Machine-learning estimates, not calculations

Formula & Theory & Remark & Work of separation [J/m²] \\
\hline
CoGe$_{2}$(110) (Cmce)/BaZnO$_{2}$(01$\bar{1}$2) (P3$_{1}$21) & ML-r²SCAN+rVV10 & this method failed a lab check: work of separation & 1.5 \\
Cu(110) (Fm$\bar{3}$m)/CuSbS$_{2}$(001) (Pnma) & ML-r²SCAN+rVV10 & this method failed a lab check: work of separation & 1.4 \\
RuAl(110)/BeO(11$\bar{2}$0) interface & ML-r²SCAN+rVV10 & this method failed a lab check: a work of adhesion's change between two substrates & 1 \\
SrZn$_{2}$As$_{2}$(10$\bar{1}$1) (P$\bar{3}$m1)/HfZrO$_{4}$(101) (P$\bar{1}$) [baddeleyite (-101)] & ML-r²SCAN+rVV10 & - & 1 \\
TaNi$_{2}$(001) (I4/mmm)/Co$_{2}$Si(100) (Pnma) & ML-r²SCAN+rVV10 & - & 5.3 \\
P42/mnm MoO2(100) on I4/mcm Nb5Si3(101) & ML-r²SCAN+rVV10 & - & 2.6 \\
Hf$_{5}$Al$_{3}$N(0001) (P6$_{3}$/mcm)/Hf$_{5}$Si$_{3}$(0001) (P6$_{3}$/mcm) & ML-r²SCAN+rVV10 & - & 4.5 \\
Si(111) (Fd$\bar{3}$m)/SrGa$_{2}$Te$_{4}$(010) (Cccm) & ML-r²SCAN+rVV10 & - & 0.8 \\
Pnma NaMgF3(010) on Fm-3m CaO(100) & ML-r²SCAN+rVV10 & - & 0.7 \\
Bi$_{4}$Ge$_{3}$O$_{12}$(100) (I$\bar{4}$3d)/MgIn$_{2}$S$_{4}$(100) (Fd$\bar{3}$m) & ML-r²SCAN+rVV10 & - & 0.8 \\
R-3m RbHoO2(0001) on I4/mcm TlInTe2(110) & ML-r²SCAN+rVV10 & - & 0.4 \\
Ta$_{2}$N(10$\bar{1}$0) (P$\bar{3}$1m)/K$_{3}$OI(110) (Pm$\bar{3}$m) & ML-r²SCAN+rVV10 & this method failed a lab check: work of separation & 1 \\
LaYO$_{3}$(001) (Pnma)/GeTe(11$\bar{2}$0) (R3m) & ML-r²SCAN+rVV10 & - & 1.2 \\
LuMg(100) (Pm$\bar{3}$m)/NiSb(10$\bar{1}$0) (P6$_{3}$/mmc) & ML-r²SCAN+rVV10 & - & 2.6 \\
P63/mmc TaS2(0001) on Fdd2 Y3Ge5(001) & ML-r²SCAN+rVV10 & - & 0.9 \\
NdCd(110) (Pm$\bar{3}$m)/Zr(10$\bar{1}$0) (P6$_{3}$/mmc) & ML-r²SCAN+rVV10 & - & 2.6 \\
Pt(001)/Mo-terminated SrMoO$_{3}$(001) interface & ML-r²SCAN+rVV10 & this method has passed no lab check, and failed one on pairs that react & 2.6 \\
Ir$_{2}$Si(100) (Pnma)/W$_{2}$C(010) (Pbcn) & ML-r²SCAN+rVV10 & - & 5.6 \\
Cu$_{2}$SnTe$_{3}$(101) (Imm2)/Nb$_{3}$Au(100) (Pm$\bar{3}$n) & ML-r²SCAN+rVV10 & - & 2.8 \\
Ni$_{3}$Ge(111) (Pm$\bar{3}$m)/Sr$_{4}$P$_{2}$O(110) (I4/mmm) & ML-r²SCAN+rVV10 & this method failed a lab check: work of separation & 0.9 \\
AuSn(10$\bar{1}$0) (P6$_{3}$/mmc)/YCuS$_{2}$(100) (Pnma) & ML-r²SCAN+rVV10 & this method failed a lab check: work of separation & 0.6 \\
Pt$_{3}$Si(11$\bar{1}$) (C2/m)/NaCl(100) (Fm$\bar{3}$m) & ML-r²SCAN+rVV10 & this method failed a lab check: work of separation & 0.5 \\
Cmc21 ZrGeTe4(010) on F-43m GaP(110) & ML-r²SCAN+rVV10 & - & 0.4 \\
P63/mcm Sc5Ge3(0001) on Fm-3m K2PdCl6(111) & ML-r²SCAN+rVV10 & this method failed a lab check: work of separation & 2.8 \\